Machine-learning estimates, not calculations

We ran surrogate HSE06 on the Li-on-La substitution and the Sr-on-La substitution on neighbouring sites in hexagonal La2O3 in P-3m1 and found that its fixed-charge binding energy for Li_La(0) + Sr_La(-1) → Li_La–Sr_La(-1) is 0.44 eV.
When a single Cu interstitial directly beside Sn on the Hf sublattice in polar orthorhombic HfO2 in Pca21 is calculated with ML-estimated HSE06, the defect-pair binding energy for Sn_Hf(0) + Cu_i(+2) → Sn_Hf–Cu_i(+2) is 0.2 eV.
We ran ML-predicted HSE06 on the F_N substitutional defect paired with O substituting for N at nearest-neighbour distance in Si2N2O in Cmc21 and found that its binding energy of the -1 complex is 1.53 eV.
We ran ML-estimated HSE06 on the Mo_Al-Si_Al complex in wurtzite AlN and found that its binding energy for E_F pinned at the valence band's top is -1.69 eV.
We ran estimated HSE06 on the O interstitial adjacent to the Cl_O substitutional defect in α-Al2O3 and found that its binding energy (positive if they attract) (between neutral defects) is 4.41 eV.
We ran ML-predicted HSE06 on the nearest-neighbour configuration of an extra Li atom between lattice sites and the C interstitial in 4H-SiC and found that its equilibrium binding energy at the conduction band's bottom is 2.62 eV.
When N on the O site beside an Al atom occupying a Zn site in wurtzite ZnO in P63mc is calculated with surrogate HSE06, the energy lowering upon pairing, Al_Zn(+1) + N_O(-1) → Al_Zn–N_O(0) is 0.85 eV.
When In substituting for Ga immediately neighbouring the Se_P substitutional defect in zinc-blende GaP is calculated with surrogate HSE06, the neutral-state association energy is 0.03 eV.
We ran estimated hybrid DFT (HSE06) on Pd on Si's site next to interstitial vanadium (V, which isn't a vacancy) in diamond cubic Si in Fd-3m and found that its pair binding energy for (Pd_Si-vanadiumᵢ)′ from Pd_Si′ + vanadiumᵢ× (energy released on pairing) is 1.51 eV.
When a Sc atom occupying a Mo site paired with Se substituting for S in 2H-MoS2 in P63/mmc is calculated with surrogate HSE06, the binding energy (Fermi level at mid-gap) is -0.02 eV.
When an Ag_In substitution next to K replacing a Ga atom in crystalline InGaZnO4, with Ga and Zn ordered in rows is calculated with surrogate HSE06, the neutral-state association energy is 0.92 eV.
We ran estimated HSE06 on a single Li atom replacing Ga immediately neighbouring P at a site normally held by Ga in β-Ga2O3 and found that its pair binding energy (Li_Ga(-2) + P_Ga(+2) → Li_Ga–P_Ga(0)) is 1.93 eV.
We ran surrogate HSE06 on a Cu atom at an interstitial site beside a missing Ge atom in quartz-type GeO2 and found that its neutral-state association energy is 4.9 eV.
When S on the N sublattice adjacent to the C_i defect in β-Si3N4 is calculated with estimated HSE06, the binding energy for E_F pinned at the valence band's top is -1.34 eV.
When a nearest-neighbor pair of substitutional Sn on the Zr sublattice and Si at a Zr site in m-ZrO2 is calculated with estimated HSE06, the energy lowering upon pairing, Si_Zr(+1) + Sn_Zr(0) → Si_Zr–Sn_Zr(+1) is 0.31 eV.
We ran surrogate HSE06 on Li at an interstitial site and H at an interstitial site side by side in germanium and found that its binding energy (positive if they attract) (H_i(-1) + Li_i(+1) → H_i–Li_i(0)) is 0.92 eV.
We ran estimated HSE06 on selenium at an oxygen site next to a Ni_i interstitial in fluorite CeO2 and found that its binding energy for Se_O(+4) + Ni_i(+4) → Se_O–Ni_i(+8) is -1.39 eV.
When gallium on the tin site next to a Ni_Sn substitution in cassiterite (SnO2) is calculated with estimated HSE06, the binding energy (positive if they attract) (between neutral defects) is 0.55 eV.
When the 1NN complex of a single N atom replacing O with Mn at an interstitial site in Hf0.5Zr0.5O2 in hafnia's polar orthorhombic form, with Hf and Zr in alternate (001) planes is calculated with ML-predicted HSE06, the neutral complex dissociation energy is 2.53 eV.
When the Re_Ga substitutional defect in the first coordination shell of the Nb_Ga substitutional defect in zinc-blende GaAs is calculated with ML-estimated HSE06, the complex binding energy, Nb_Ga(+1) + Re_Ga(0) → Nb_Ga–Re_Ga(+1) is 0.31 eV.
We ran ML-estimated HSE06 on Mg on Al's site next to Mo on Al's site in zinc-blende AlAs in F-43m and found that its binding energy for E_F pinned at mid-gap is 0.41 eV.
We ran ML-estimated HSE06 on a complex of Sn substituting for Ti and the F_O substitutional defect at nearest-neighbour separation in rutile TiO2 in P42/mnm and found that its binding energy (positive if they attract) (F_O(+1) + Sn_Ti(0) → F_O–Sn_Ti(+1)) is -0.08 eV.
When Mg substituting for Y in the first coordination shell of substitutional Hf on the Y site in cubic Y2O3 is calculated with surrogate HSE06, the binding energy of the neutral pair is 4.64 eV.
We ran ML-estimated HSE06 on a complex of an extra Cu atom between lattice sites and Be occupying one Ga site at nearest-neighbour separation in zinc-blende GaSb and found that its binding energy for Be_Ga(-1) + Cu_i(+1) → Be_Ga–Cu_i(0) is 0.36 eV.
When the Li_Ga-V_Ga complex in wurtzite GaN is calculated with surrogate HSE06, the reaction energy gain for Li_Ga(-1) + v_Ga(0) → Li_Ga–v_Ga(-1) is 1.17 eV.
We ran estimated HSE06 on the Cd_C-Be_i pair in C in Fd-3m and found that its neutral complex dissociation energy is 4.64 eV.
We ran ML-HSE06 on Br substituting for Te and interstitial Be on neighbouring sites in zinc-blende ZnTe and found that its energy gain upon Br_Te(+1) + Be_i(0) → Br_Te–Be_i(+1) is 0.49 eV.
We ran ML-estimated HSE06 on a missing B atom beside a Mg_B substitution in bulk hexagonal BN and found that its defect-pair binding energy for Mg_B(-1) + v_B(-2) → Mg_B–v_B(-3) is 0.4 eV.
We ran ML-predicted HSE06 on the nearest-neighbour configuration of S on the O sublattice and Sn substituting for In in bixbyite In2O3 in Ia-3 and found that its energy released by the reaction S_O(0) + Sn_In(+1) → S_O–Sn_In(+1) is -0.02 eV.
We ran ML-predicted HSE06 on Se occupying one F site directly beside Ca occupying one F site in CaF2 in Fm-3m and found that its binding energy of the +3 complex is 2.29 eV.
When substitutional lanthanum on the tungsten sublattice beside carbon at a tungsten site in tungstenite (WS2) in P63/mmc is calculated with ML-estimated HSE06, the fixed-charge binding energy (q = 0) is 1.69 eV.
We ran ML-HSE06 on S occupying one O site as a nearest neighbour of As substituting for O in bixbyite Sc2O3 and found that its stabilization energy of the pair in As_O(+3) + S_O(+2) → As_O–S_O(+5) is 0.83 eV.